However they are worded, all statements below give machine-learned estimates of the named method's results, not calculations or measurements. Some random noise has been added.

Entry for the Nb<sub>Si</sub>-Se<sub>Si</sub> complex in zinc-blende SiGe (F-43m, ordered alloy structure): ML-estimated HSE06 binding energy of the complex (neutral pair from neutral constituents, energy released on pairing) = 1.3 eV.
[ML-estimated HSE06] The trapping energy (energy released when the neutral cluster binds one more neutral interstitial) for an extra carbon atom between lattice sites trapped by a vacant site bordered by two C in substitutional positions in diamond-cubic germanium is 5.2 eV.
The ML-estimated HSE06 prediction for the binding energy (positive if they attract) (between neutral defects) of interstitial Ag next to interstitial F in diamond cubic Si (Fd-3m) is 0.7 eV.
Modelling a Zn–Cu defect pair (Znᵢ–Cu_{Ge}) in α-Ge with ML-estimated HSE06, one finds that the binding energy of the complex (neutral defects, isolated defects minus complex) is about 2.40 eV.
The ML-estimated HSE06 prediction for the complex binding energy (positive means attraction) for neutral defects of the Ge–Fe complex (Ge_Si–Fe_i) in Si is 0.37 eV.
ML-estimated HSE06 vacancy-dopant cluster binding energy (amount by which the neutral cluster lies below all its isolated neutral parts) for a dopant-vacancy complex of composition NInV in diamond-cubic Ge (Fd-3m): 2.8 eV.
According to ML-estimated HSE06, the attachment energy (one extra neutral interstitial joining a neutral cluster, positive if bound) for interstitial ruthenium trapped by the vacancy-centred CV cluster in elemental silicon-I equals about 4.6 eV.
The ML-estimated HSE06 functional places the pair binding energy for neutral pair from neutral constituents (energy released on pairing) for a Ge monovacancy neighboring Cu substituting for Si in zinc blende Si<sub>0.5</sub>Ge<sub>0.5</sub> (an ordered alloy) at 1.0 eV.
Based on ML-estimated HSE06, the binding energy (positive if they attract) (between neutral defects) for Cl on a lattice site neighboring vanadium on a lattice site in Si is estimated at 2.1 eV.
The entry for substitutional Br on the Ge site neighboring a Si monovacancy in zinc-blende SiGe (ordered alloy structure) records the ML-estimated HSE06 complex binding energy (positive means attraction) for neutral defects as 3.0 eV.
The ML-estimated HSE06 number for the binding energy (positive if they attract) (between neutral defects) of substitutional Ge paired with vanadium at an interstitial site in diamond cubic Si (Fd$\bar{3}$m, #227) is -0.1 eV.
Method: ML-estimated HSE06; property: pair binding energy for neutral defects (> 0 is attractive); structure: a complex of a substitutional Li impurity and a substitutional vanadium impurity in Si; value: 3.1 eV.
The ML-estimated HSE06 data give the total binding energy (neutral cluster relative to all its separate neutral parts, positive if bound) for a monovacancy with one Mg and one Si substituted in its first shell in Ge as about 1.8 eV.
The predicted trap binding energy (last interstitial only, all species neutral, positive if trapped) for the complex formed when interstitial nitrogen joins a vacancy whose nearest neighbours include four B in diamond cubic Si (Fd-3m, No. 227), using ML-estimated HSE06, is about 2.1 eV.
